Estimates from a network trained on simulations for materials that may not exist (not first-principles results)

Q: What does ML-r²SCAN give for cubic Zn2NiCo (space group Fm-3m)?
A: The incompressibility is 155 GPa.

Task: estimate the ML-r2SCAN+rVV10 result for orthorhombic zinc germanium nitride (100) on top of rhombohedral scandium chloride (0001) (remark: this method failed a lab check).
Answer: work of separation (WoS) 0.3 J/m^2